ML-DFT-r2SCAN predicts that Rh2SiNi [P4/mmm] has a cohesive energy of 5.58 eV/atom. ML-DFT-r2SCAN predicts that Ga3Ge6Mn2Ni [P4/mmm] has a cohesive energy of 3.52 eV/atom. ML-DFT-r2SCAN predicts that YbLu3ScSiO9 [Amm2] has a cohesive energy of 6.89 eV/atom. ML-DFT-r2SCAN gives Au7Ga12La2 [P-6] a cohesive energy of 3.55 eV/atom. ML-DFT-r2SCAN gives Rh6ScTi [Fm-3m] a cohesive energy of 5.84 eV/atom. ML-DFT-r2SCAN predicts that Cd2ZrSiO6 [P21/c] has a cohesive energy of 5.46 eV/atom. ML-DFT-r2SCAN predicts that In3Rh [Cmcm] has a cohesive energy of 3.51 eV/atom. ML-r2SCAN+rVV10 predicts that Cs7SbSe2 [Cmc21] has a cohesive energy of 2.28 eV/atom.